Surrogate-model predictions

surrogate r2SCAN+rVV10 predicts that the scandium (0001)–thorium dioxide (110) (fluorite type) interface (remark: this method failed a lab check: a work of adhesion's change between two substrates) has an ideal work of separation (W_sep) of 1.7 J/m². surrogate r2SCAN+rVV10 gives ruthenium dioxide (110) [P4_2/mnm] on AlGaN2 (110) [Pmc2_1] [wurtzite (10-10)] (remark: this method failed a lab check: work of separation) a separation work of 1.7 J/m².